These calculated values have been blurred a little, so none is exact.

Applied to fluorine in an interstitial position adjacent to substitutional indium in diamond cubic silicon, approximate HSE06 hybrid DFT gives the binding energy (positive if they attract) (between neutral defects) as about 1.47 eV.
Note on a fluorine-on-oxygen substitution adjacent to a copper-on-zinc substitution in wurtzite zinc oxide: binding energy (positive if they attract) (between neutral defects) with approximate HSE06 hybrid DFT is about 0.52 eV.
With the approximate HSE06 hybrid DFT functional, the binding energy (positive if they attract) (between neutral defects) for an oxygen divacancy in HZO (Pc, chemically ordered alloy) works out to 0.3 eV.
As for a scandium-on-magnesium substitution adjacent to a gallium-on-magnesium substitution in periclase (magnesium oxide), the binding energy (positive if they attract) (between neutral defects) with approximate HSE06 hybrid DFT comes out at 1.47 eV.
As for fluorine in an interstitial position adjacent to fluorine in an interstitial position in wurtzite gallium nitride (P6<sub>3</sub>mc) (remark: the host may rearrange around F_i–F_i(0); F_i can rearrange into a lower defect), the binding energy (positive if they attract) (between neutral defects) with approximate HSE06 hybrid DFT comes out at 2.3 eV.
The approximate HSE06 hybrid DFT value of the binding energy (positive if they attract) (between neutral defects) for an oxygen-on-carbon substitution adjacent to a nitrogen-on-carbon substitution in zinc blende silicon carbide is about 0.17 eV.
Based on approximate HSE06 hybrid DFT, the binding energy (positive if they attract) (between neutral defects) for a lanthanum-on-hafnium substitution adjacent to an indium-on-hafnium substitution in monoclinic hafnium oxide (P2<sub>1</sub>/c) (remark: the host may rearrange around In_Hf–La_Hf(0)) is estimated at about 1.08 eV.
Q: What is the approximate HSE06 hybrid DFT binding energy (positive if they attract) (between neutral defects) for a carbon-vacancy complex in diamond cubic silicon? A: 0.3 eV.
The approximate HSE06 hybrid DFT prediction for the binding energy (positive if they attract) (between neutral defects) of B on Si's site next to Ge on Si's site in diamond cubic Si (Fd-3m) is about -0.1 eV.
In this work, the binding energy (positive if they attract) (between neutral defects) for a nitrogen-on-selenium substitution adjacent to a molybdenum-on-tungsten substitution in 2H-tungsten diselenide (P6<sub>3</sub>/mmc) at the approximate HSE06 hybrid DFT level is -0.29 eV.
The binding energy (positive if they attract) (between neutral defects) for the oxygen vacancy adjacent to a nitrogen-on-oxygen substitution in cuprite (cuprous oxide), according to approximate HSE06 hybrid DFT, is -0.32 eV.
At the approximate HSE06 hybrid DFT level, the binding energy (positive if they attract) (between neutral defects) for La on Zr's site next to N on O's site in monoclinic ZrO2 (P21/c) is about 1.42 eV.
